However they are worded, all statements below give machine-learned estimates of the named method's results, not calculations or measurements. Some random noise has been added.

The work of separation (relaxed separated slabs minus the joined interface, per unit area, with the impurity on its preferred side) that surrogate DFT-r2SCAN assigns to the copper(111)/yttrium tantalate (010) (M′-fergusonite type) junction incorporating sulfur at a dose of 7.5e14 cm^-2 (remark: not checked against measurements) is about 0.03 J/m².
Question: For a Mo atom occupying an Al lattice site neighboring an interstitial Na atom in alpha-Al2O3, what is the binding energy E_b (energy cost of separating the pair) for neutral defects in surrogate DFT-HSE06? Answer: 0.5 eV.
Turning to a Nb–F defect pair (Nb_{Ge}–F_{i}) in zinc-blende Si0.5Ge0.5 (F-43m, #216, chemically ordered alloy), the surrogate DFT-HSE06 binding energy Eb for neutral defects (energy cost of separating the pair) amounts to 2.4 eV.
For nitrogen occupying one Si site at the interface of a-HfO₂ on silicon(001) (remark: an idealized interface; a learned potential made the glass), the bulk-to-interface segregation energy at the surrogate DFT-r2SCAN level of theory is about -1.9 eV.
What does surrogate DFT-r2SCAN give for the dopant segregation energy (best interface site relative to the semiconductor interior, negative if the interface is preferred) of the Hf_i defect at the interface between trimolybdenum phosphide and silicon(111) (remark: an idealized interface)? -2.1 eV.
The interface segregation energy (referenced to the dopant inside the semiconductor, negative if the best interface site attracts it) for one antimony atom in place of a host Si atom at the interface that silicon(001) forms with platinum monogermanide (remark: an idealized interface), according to surrogate DFT-r2SCAN, is about -1.1 eV.
In this work, the segregation energy (final minus initial energy as the dopant leaves the semiconductor interior for the best interface site) for the carbon-on-Si substitution at the interface of silicon(001) with an overlayer of Au₂Ga (remark: an idealized interface) at the surrogate DFT-r2SCAN level is -0.9 eV.
The short answer is that the surrogate DFT-r2SCAN dopant segregation energy (best interface site relative to the semiconductor interior, negative if the interface is preferred) for a single phosphorus atom replacing Si where lanthanum tristannide meets SiGe(110) (remark: an idealized interface) is about -1.34 eV.
With exchange and correlation described by surrogate DFT-r2SCAN, the relaxed separation work (lower of the values for leaving the impurity on the film or on the substrate) for niobium(110) bonded to zirconia(210) (polar orthorhombic hafnia structure) with boron at a coverage of 0.67 ML in between (remark: not checked against measurements) is 1.62 J/m².
The value we adopt for the surrogate DFT-r2SCAN impurity-modified work of separation of nickel monoaluminide (110)/pentamolybdenum trisilicide (101) (W5Si3 type) with 0.83 ML of manganese between film and substrate (remark: not checked against measurements) is 3.59 J/m².
The predicted pairing energy (neutral defects, energy cost of separating the pair) for O on Se's site next to interstitial Mn in zinc-blende ZnSe (F-43m), using surrogate DFT-HSE06, is 1.3 eV.
Result for a defect pair of B on the Mg site and Li on the Mg site in B1 MgO, surrogate DFT-HSE06 level, binding energy for neutral pair from neutral constituents (> 0 is attractive): 5.9 eV.
For the palladium(111)/zirconia(111) (baddeleyite structure) stack with boron at 8.1 atoms per nm² between the layers (remark: not checked against measurements), the relaxed work of separation at the surrogate DFT-r2SCAN level of theory is 0.8 J/m².
For reference, the surrogate DFT-r2SCAN relaxed work of separation for yttrium disilicate (110) (thortveitite type) coated with Pt₃Sn(111), with hydrogen at 12.6 atoms per nm² at the boundary (remark: not checked against measurements) is 0.4 J/m².
Surrogate DFT-r2SCAN | interstitial manganese at the interface of C₄₉-TiSi₂ on SiGe(001) (remark: an idealized interface) | segregation energy (best interface site versus semiconductor bulk, negative values favour pile-up) | -2.21 eV
For reference, the surrogate DFT-HSE06 association energy (neutral defects, energy released on pairing) for Ca on Sn's site next to interstitial C in rutile SnO2 (P42/mnm) is about 3.90 eV.
The entry for a film of AgMg(110) on molybdenum diboride (10-14) (rhombohedral molybdenum diboride type) with nitrogen at 1/3 monolayer coverage at the interface (remark: not checked against measurements) records the surrogate DFT-r2SCAN work of separation as 2.57 J/m².
